Wherever a method is named below, the value is a machine-learned estimate of what it would give, not a calculation or measurement. Some random noise has been added.

Surrogate HSE06 | the defect in germanium made by adding the Al_i defect to a monovacancy with one C substituted in its first shell | sequential binding energy (energy with which the preformed neutral cluster holds one further neutral interstitial) | 6.2 eV
For the defect-defect binding energy of interstitial Mn adjacent to the F-on-Si substitution in SiGe, ordered as zinc blende (the real alloy is random) (remark: all defects neutral), surrogate HSE06 yields 2.4 eV.
Going by surrogate HSE06, the complex binding energy (sum of the two neutral formation energies minus that of the neutral pair) for the As_Ge substitutional defect and Ba at a site normally held by Ge side by side in SiGe, ordered as zinc blende (the real alloy is random) should be 1.34 eV.
Checked the surrogate HSE06 binding energy of the added interstitial for a complex of one vacancy and two Te on adjoining lattice sites in silicon with interstitial B attached (remark: all defects neutral) and got 4.28 eV.
The surrogate HSE06 functional places the interstitial trapping energy (energy before capture minus energy after, neutral charge states throughout) for one C atom in an interstitial position held at the vacancy-centred TeV cluster in silicon at 4.5 eV.
For SiGe (F-43m) with a single Co interstitial sitting right next to S on the Ge sublattice, the pair dissociation energy (energy needed to split the neutral pair into isolated neutral defects) at the surrogate HSE06 level of theory is 1.2 eV.
For a defect pair in germanium with a single H atom replacing Ge next to substitutional O on the Ge site, the neutral complex binding energy at the surrogate HSE06 level of theory is about 1.6 eV.
Evaluating the total cluster binding energy for a monovacancy with two Ge and one Se substituted in its first shell in Si (Fd-3m) (remark: all defects neutral) with surrogate HSE06 gives 3.61 eV.
The predicted attachment energy (one extra neutral interstitial joining a neutral cluster, positive if bound) for a single Zr interstitial added to a single As2V defect in silicon, using surrogate HSE06, is 3.0 eV.
For the first-neighbour pair formed by an extra W atom between lattice sites and Hf at a site normally held by Ge in SiGe (F-43m), the pair binding strength (energy by which the neutral pair lies below its separate neutral constituents) at the surrogate HSE06 level of theory is about 1.2 eV.
Here the pair binding energy (energy of the isolated neutral defects minus that of the neutral pair) for the Te-on-Si substitution in the first coordination shell of one Ti atom in an interstitial position in Si (Fd-3m) is given by surrogate HSE06 as 0.3 eV.
We consider the Mo_Ge substitutional defect in the first coordination shell of an extra Co atom between lattice sites in germanium, for which the surrogate HSE06 complex binding energy (sum of the two neutral formation energies minus that of the neutral pair) is 1.65 eV.
[surrogate HSE06] The stepwise interstitial binding energy for a vacancy with two Zn on neighbouring lattice sites in Si (Fd-3m) with interstitial Fe attached (remark: all defects neutral) is about 2.4 eV.
Modelling the complex formed when an extra Ru atom between lattice sites joins a vacancy with two S on neighbouring lattice sites in Si (Fd-3m) with surrogate HSE06, one finds that the attachment energy (one extra neutral interstitial joining a neutral cluster, positive if bound) is 2.2 eV.
